SeMnF6 [P2/c] / ML-HSE06 / electronic permittivity 2.37
intermetallic Ca8Mg2Pd [C2/m], (401) facet / an ML model of the study of adsorption in HSE06 (starting from r²SCAN's structures) / adsorption energy of H by HSE06 -0.78 eV
intermetallic WBe2 [P6_3/mmc], (11-22) facet / ML-r2SCAN / work function 4.63 eV
magnesium zinc sulfide MgZn2S3 [Imm2], copper at an interstitial site (Cu_i), in the growth limit that most favours this defect / ML-r²SCAN with HSE06 band edges (remark: further charges may be stable) / formation energy with Fermi level in mid gap 1.44 eV
Al (110)–1L-BiOBr interface / ML-r²SCAN+rVV10 / unrelaxed work of separation 0.31 J/m²
amorphous gallium-tellurium-selenium (24 at.% Ga, 33 at.% Te and 43 at.% Se) / ML-r²SCAN+D3 (remark: a learned potential made the glass) / estimated gap without tail states 1.17 eV
molybdenum rhenium carbide Mo3ReC4 [P-6m2] / ML-PBEsol / shear modulus 249 GPa
MgBeSiO4 [Pm], hydrogen at an interstitial site (H_i) / an ML model of the study of a defect (r²SCAN, against HSE06's band edges) (remark: further charges may be stable) / defect's formation energy in mid-gap, under the growth that favours it 1.46 eV
Y2Zr2Te3S4 [P1] / ML-r2SCAN / bulk modulus 27.2 GPa
amorphous Co53Ta22B25 / ML-r2SCAN (remark: a learned potential made the glass) / density 11.30 g/cm³
Sb (01-12)–1L-WSe2 interface / ML-r²SCAN+rVV10 / unrelaxed work of separation 0.35 J/m²
ytterbium iron oxide Yb2FeO2 [I4/mmm], (001) facet / ML-r²SCAN+rVV10 / work function 2.82 eV
nickel-gallium-silicon metallic glass (53 at.% Ni, 35 at.% Ga and 12 at.% Si) / ML-r2SCAN (remark: a learned potential made the glass) / formation energy -0.31 eV/atom
ZnTe (110) on a PbZrO3 (001) substrate / ML-r²SCAN+rVV10 (remark: this method failed a lab check) / work of separation 0.52 J/m²
ZrNi on ZnO(10-10) / ML-r2SCAN / interface energy -2.93 J/m²
CsRb5ZnFeO5 [Cm] / ML-r²SCAN+U and HSE06 / electronic permittivity 3.04
Ho2Cu(SeO4)2(TeO3)2 [P-1] / ML-r²SCAN and HSE06 / electronic permittivity 3.43
silver chromium oxide Ag2Cr2O7 [P-1], Ag and Cr on each other's sites, charge: 0 / ML-r2SCAN / energy to exchange two nearby atoms 3.73 eV
Ge0.75Si0.25/Ga0.25Al0.75As interface, strained to Si0.5Ge0.5 (001) / ML-HSE06+SOC (remark: this method failed a lab check) / hole barrier from the first layer into the second 0.78 eV
magnesium cadmium telluride Mg2CdTe3 [P3m1], tin substitutional on tellurium (Sn_Te) / ML-DD-RSH-CAM (remark: further charges may be stable) / transition level above valence band (0/-1) 1.91 eV
a-(Ga0.41La0.33B0.26)2O3 / ML-r²SCAN+rVV10 (remark: a learned potential made the glass) / density 5.04 g/cm³
Rb2Hg3Cl8·H2O [Cm] / ML-r²SCAN and r²SCAN+rVV10 / static permittivity 8.5
K2Zr(NH2)6 [R-3c] / ML-r2SCAN (remark: without LO-TO splitting) / top optical phonon 3591 cm⁻¹
SnSe (100) [Pnma] deposited on Rb2CaH4 (001) / ML-r²SCAN+rVV10 with HSE06 band edges / valence offset (film less substrate) 1.26 eV